At the ML-r2SCAN with HSE06's shift level, amorphous Sn83Hf13In4 oxide (remark: a learned potential made the glass; this method failed a lab check) shows a predicted Tauc band gap of 2.54 eV. At the ML-HSE06 with spin–orbit coupling level, the In0.1875Al0.125Ga0.6875As0.875Sb0.125/AlxGa1−xAs (x = 0.8125) heterojunction, strained to In0.375Ga0.625P (001) (remark: this method failed a lab check) shows an E_c(second layer) - E_c(first layer) of 0.16 eV. At the ML-r2SCAN+rVV10 level, a dilute In solute in Sb (R-3m) shows a solution energy relative to the elemental solute of 0.12 eV. According to ML-DFT-r2SCAN, Mg3SrBaF10 (C2/m, monoclinic) (at a temperature of 300 K) has a phonon thermal conductivity of the isotopically pure crystal of 1.79 W/(m K). According to ML-r2SCAN with HSE06 band edges, O at the As position in AlAs (aluminum arsenide) (F-43m, cubic) (at the chemical potential limit most favorable to the defect) (remark: further charges may be stable) has a midgap formation energy of 3.17 eV. According to ML-DFT-HSE06, MoGaScO6 (Cm, monoclinic) has a high-frequency relative permittivity of 4.63. According to an ML model of the study of a defect (r2SCAN+rVV10, against HSE06's band edges), O at the F position in Ag2IF (Cmce, orthorhombic) (remark: further charges may be stable) has a defect formation energy (DFE) with E_F at the center of the band gap, under defect-favoring growth conditions of 1.45 eV. According to ML-DFT-r2SCAN, Sc2RhPo (P21/m) has a ΔE_f of -0.87 eV atom⁻¹. According to ML-DFT-HSE06, Pb8O13P2 (C2/m, monoclinic) has a high-frequency relative permittivity of 4.49. According to ML-DFT-r2SCAN, In15Y15CaSiO48 (P1, triclinic) (remark: without LO-TO splitting) has a top zone-centre optical mode of 697 1/cm. According to ML-DFT-r2SCAN, the a-ZrO2/NbPt interface (remark: a learned potential made the glass; this method failed a lab check) has an effective work function of 4.15 eV. At the ML-optB86b-vdW level, BeYC (Cmcm, orthorhombic) shows a predicted electronic band gap of 0.00 eV.